Machine-learning estimates, not calculations

When the Ge_In–As_O complex in IGZO (InGaZnO4) (P2/m) (ordered alloy structure) is calculated with estimated HSE06 hybrid DFT, the pair binding energy (energy released on pairing) for neutral pair from neutral constituents is 1.68 eV.
We ran ML-HSE06 hybrid DFT on the C_i–C_i complex in low quartz (silica) and found that its pair binding energy (energy released on pairing) for C_i^{-1} + C_i^{0} ⇌ (C_i-C_i)^{-1} is 3.51 eV.